Machine-learning estimates, not calculations

[surrogate r2SCAN+rVV10] FeB(001) covered by ScSi(001): work of separation = 2.77 J/m²
[surrogate r2SCAN+rVV10] Th3N4(0001) covered by Cu2MgSiSe4(010): work of separation = 1.05 J/m²
[surrogate r2SCAN+rVV10] SrCN2(11-20) covered by SrF2(110): work of separation = 0.66 J/m²
[surrogate r2SCAN+rVV10] Pbcn FeAl3Si2(110) on P63/mmc C(0001): work of separation = 0.29 J/m²
[surrogate r2SCAN+rVV10] ZrGe(001) covered by NbSe2(0001): work of separation = 1.22 J/m²
[surrogate r2SCAN+rVV10] Li(111) covered by Ta2Ni(110): work of separation = 2.82 J/m²
[surrogate r2SCAN+rVV10] P6/mmm AlB2(10-12) on Imma BaAg2(112): work of separation = 1.82 J/m²
[surrogate r2SCAN+rVV10] Mo2B(211) covered by Ag(100): work of separation = 2.57 J/m²
[surrogate r2SCAN+rVV10] Pm-3m ScPt(110) on P4/nmm ThOTe(001) (remark: this method failed a lab check: work of separation): work of separation = 0.84 J/m²
[surrogate r2SCAN+rVV10] Pm-3n Cr3Si(110) on P4mm PbTiO3(100) (remark: this method failed a lab check: work of separation): work of separation = 2.81 J/m²
[surrogate r2SCAN+rVV10] RbErS2(10-14) covered by ScAl3(110) (remark: this method failed a lab check: work of separation): work of separation = 0.96 J/m²
[surrogate r2SCAN+rVV10] Ba3Nb2O8(0001) covered by MgCl2(0001): work of separation = 0.24 J/m²